- Cs$_2$Ti$_6$Te$_9$ in P$\bar{6}$2m: ML-rev-vdW-DF2 formation energy per atom -0.80 eV per atom
- Mg$_3$Ge$_3$Te$_4$S$_2$ in P$\bar{3}$m1: ML-HSE06+D3 estimated electronic band gap 0.87 eV
- Yb2ZrMoO8 in Cmmm: ML-DFT (r2SCAN) CBM effective mass 19.4 mₑ
- InSe(0001) [P6$_3$/mmc] grown on DyCl$_3$(021) [Cmcm]: ML-r2SCAN+rVV10 with HSE06 band edges (remark: 4f levels left out) valence-band offset (InSe minus DyCl$_3$) 2.97 eV
- Ba$_2$CaS$_3$ in Pnma: ML-DFT (r2SCAN) electronic contribution to the dielectric constant from r2SCAN 4.48
- AuIn$_2$(111)/ML GaS contact: ML-r2SCAN+rVV10 with HSE06 band edges (remark: this method failed a lab check) Schottky barrier Φ$_n$ 0.60 eV
- Cu$_2$As on top of GaN(0001): ML-r2SCAN with HSE06 band edges (remark: this method failed a lab check) Schottky barrier Φ$_n$ 0.84 eV
- Ca3Pt4 in P42/mnm: ML-DFT (r2SCAN) estimated electronic band gap 0.00 eV
- amorphous Zn59Sb41 oxide: ML-r2SCAN+rVV10 (remark: a learned potential made the glass) density (d) 5.92 g/cm^3
- amorphous Al65Ba27B8 oxynitride with 49% N: ML-r2SCAN with HSE06's shift (remark: a learned potential made the glass; this method failed a lab check) estimated optical band gap (Tauc) 3.62 eV
- interface between crystalline Ir$_3$Cu and a-HfO$_2$, with 7 interfacial O atoms per nm²: ML-DFT (r2SCAN) (remark: a learned potential made the glass) unrelaxed W$_{ad}$ 1.74 J/m^2
- Rb2YGaSi4O12 in C2/c, at 300 K: ML-DFT (r2SCAN) lattice thermal conductivity κ$_{pure}$ of isotopically pure material 2.30 W/(m K)
- CdTi$_2$O$_5$ in Cmcm: ML-DFT (r2SCAN) estimated electronic band gap 3.21 eV
- amorphous W$_{83}$Zr$_{17}$: ML-DFT (r2SCAN) (remark: a learned potential made the glass) density (d) 15.74 g/cm^3
- RbCu2VS4 in Ama2, Br on S's site: ML-DD-RSH-CAM (remark: further charges may be stable) acceptor ionization energy (0/1-) 1.90 eV
- amorphous Si89Y5La6 oxide: ML-DFT (r2SCAN) (remark: a learned potential made the glass) ΔE$_f$ -3.00 eV per atom
- SrNi$_3$Zn$_2$ in Cmmm: ML-r2SCAN+rVV10 K$_0$ 106 GPa
- amorphous Nb80La14Ti6 oxide: ML-r2SCAN+rVV10 (remark: a learned potential made the glass) density (d) 4.61 g/cm^3
- Na3WN3 in P4/nmm, (113) surface: ML-DFT (r2SCAN) E$_{vac}$ − E$_{VBM}$ 2.73 eV
- BaZnSnSe4 in P4/nbm, Sn migration by the vacancy mechanism, charge: 1, path: the easiest: ML-HSE06 on a learned potential's paths migration barrier E$_m$ 1.13 eV
- NaY$_8$Sr$_3$P$_4$O$_8$ in P$\bar{3}$m1: ML-DFT (r2SCAN) estimated electronic band gap 0.00 eV
- interface between crystalline HfNbN$_2$ and a-HfSiO$_4$: ML-DFT (r2SCAN) (remark: a learned potential made the glass) unrelaxed W$_{ad}$ 0.69 J/m^2
- amorphous B$_2$O$_3$-SiO$_2$-ZnO (31.6 mol% B$_2$O$_3$ and 13.2 mol% ZnO, balance SiO$_2$): ML-r2SCAN+rVV10 (remark: a learned potential made the glass) Young's modulus (Y) 41.0 GPa
- In0.875Al0.125P0.25Sb0.75/MgSe0.875Te0.125 on AlAs0.375Sb0.625(110): ML-HSE06+SOC (remark: this method failed a lab check) conduction-band offset (MgSe$_{0.875}$Te$_{0.125}$ minus In$_{0.875}$Al$_{0.125}$P$_{0.25}$Sb$_{0.75}$) 0.50 eV
- MnV$_3$O$_8$ in Cm: ML-r2SCAN+U formation energy per atom -2.31 eV per atom
- TiIr$_3$(110) [Pm$\bar{3}$m]/Ni$_3$Ge(100) [Pm$\bar{3}$m] interface: ML-r2SCAN+rVV10 (remark: this method failed a lab check) separation work 5.44 J/m^2
- Ag(111) [Fm$\bar{3}$m]/Cu$_2$CdGeTe$_4$(001) [I$\bar{4}$2m] interface: ML-r2SCAN+rVV10 (remark: this method failed a lab check) separation work 0.98 J/m^2
- CsNaSbBrF$_6$ in Cmc2$_1$: ML-hybrid DFT (HSE06) estimated electronic band gap 4.54 eV
- NdAlO3 in I4/mcm, (100) surface: ML-DFT (r2SCAN) (remark: 4f levels left out) E$_{vac}$ − E$_{VBM}$ 6.60 eV
- Be$_2$PtSe$_3$S$_3$ in C2/m: ML-hybrid DFT (HSE06) estimated electronic band gap 1.02 eV
- InAs/MgSe0.875Te0.125 on InP(001): ML-HSE06+SOC (remark: this method failed a lab check) valence-band offset (InAs minus MgSe$_{0.875}$Te$_{0.125}$) 1.45 eV
- Ba$_4$P$_6$N$_{12}$S (110) in I$\bar{4}$3m, from the bulk band edges: ML-DFT (r2SCAN) E$_{vac}$ − E$_{VBM}$ 5.10 eV